README: all listed values are machine-learned estimates of what the stated method would give and should not be cited as calculations or measurements. Some random noise has been added.

Using surrogate r2SCAN+rVV10, we find that the work of separation (relaxed separated slabs minus the joined interface, per unit area, with the impurity on its preferred side) for Ba(110) deposited over 13.5 atoms/nm² of Cl on MgSiN2(100) (remark: this method failed its lab check) is about 0.3 J/m2.
With the surrogate DFT-r2SCAN functional, the impurity-modified work of separation for Os(0001) on RuSi(110) with B impurities at 3.6e14 cm⁻² between them (remark: not checked against measurements) works out to 3.6 J/m2.
The work of separation (relaxed separated slabs minus the joined interface, per unit area, with the impurity on its preferred side) that surrogate r2SCAN+rVV10 assigns to Ti-terminated Ti2AlC(0001) coated with Zn(0001), with Mn at an areal density of 8.9 nm^-2 at the boundary (remark: this method has passed no lab check, and failed one on pairs that react) is 4.0 J/m2.
Applied to the Au(111)/NbN(001) junction incorporating 7.5e14 Zr atoms per square centimetre (remark: not checked against measurements), surrogate DFT-r2SCAN gives the relaxed interfacial work of separation as 2.5 J/m2.
When the In(101)/TiSi-terminated Ti5Si3(0001) junction incorporating an amount of N equivalent to 0.31 ML (remark: this method has passed no lab check, and failed one on pairs that react) is treated with surrogate r2SCAN+rVV10, the relaxed separation energy per unit area is 1.27 J/m2.
For the work of separation after relaxation of Os(0001) on Ni2Si(210) with 1.2e15 atoms/cm² of N trapped beneath the film (remark: this method has passed no lab check, and failed one on pairs that react), surrogate r2SCAN+rVV10 yields about 2.54 J/m2.
With surrogate DFT-r2SCAN, the separation energy per unit area (after relaxation, impurity kept on the side that minimizes the energy) for a film of Pt(111) on VN(001) with O at an areal density of 7.6 nm^-2 at the interface (remark: not checked against measurements) is 0.1 J/m2.
For Pb(001)/RuSi(110) with C at 5.6 atoms per nm² between film and substrate (remark: not checked against measurements), we find the surrogate DFT-r2SCAN work of separation (relaxed separated slabs minus the joined interface, per unit area, with the impurity on its preferred side) to be 1.0 J/m2.
Modelling an interface holding 5.4e14 F atoms per square centimetre between Sb(0001) and LaGaO3(120) (remark: this method failed a lab check: a work of adhesion's change between two substrates) with surrogate r2SCAN+rVV10, one finds that the work of separation (relaxed, with the impurity staying on whichever surface gives the lower energy) is 0.9 J/m2.
If surrogate DFT-r2SCAN is used for an interface holding Mn at an areal density of 9.2 nm^-2 between Mg(0001) and baddeleyite-structured HfO2(-111) (remark: not checked against measurements), the resulting work of separation (relaxed separated slabs minus the joined interface, per unit area, with the impurity on its preferred side) is about 0.92 J/m2.
The surrogate r2SCAN+rVV10 data give the work of separation (relaxed separated slabs minus the joined interface, per unit area, with the impurity on its preferred side) for the TiN(001)/polar orthorhombic hafnia-structured HfO2(100) boundary decorated with 13.4 atoms/nm² of O (remark: this method failed a lab check: a work of adhesion's change between two substrates) as 0.4 J/m2.
For reference, the surrogate r2SCAN+rVV10 work of separation (relaxed separated slabs minus the joined interface, per unit area, with the impurity on its preferred side) for an overlayer of TiAl(101) on CaF2(111) with 9.8e14 S atoms per square centimetre at the buried interface (remark: this method failed a lab check: a work of adhesion's change between two substrates) is 0.4 J/m2.
